Estimates for ideal, clean interfaces

monoclinic Ni₃Sn₄ (100)/cubic Ag (111) junction
functional: estimated r²SCAN+rVV10
separation work: 2.13 J/m²

orthorhombic ZrSi (001)/tetragonal ZrSiO₄ (110) junction
functional: estimated r²SCAN+rVV10
remark: this method failed a lab check: work of separation
separation work: 1.22 J/m²

orthorhombic Pd₇Se₄ (010)/tetragonal TaAs (001) junction
functional: estimated r²SCAN+rVV10
separation work: 3.51 J/m²

P3121 BaZnO2(10-10) on I41/amd HfSiO4(100)
functional: estimated r²SCAN+rVV10
separation work: 1.77 J/m²

rhombohedral CaMgC₂O₆ (101̄1)/rhombohedral Ga₂O₃ (011̄2) junction
functional: estimated r²SCAN+rVV10
separation work: 1.02 J/m²

R-3m PtTe(0001) on R-3m RbLuO2(10-14)
functional: estimated r²SCAN+rVV10
remark: this method failed a lab check: work of separation
separation work: 0.53 J/m²

cubic Li₂S (111)/tetragonal Ba₂OTe (001) junction
functional: estimated r²SCAN+rVV10
separation work: 0.33 J/m²

Fm-3m TiN(100) on P63/mmc Hf2S(0001)
functional: estimated r²SCAN+rVV10
separation work: 2.97 J/m²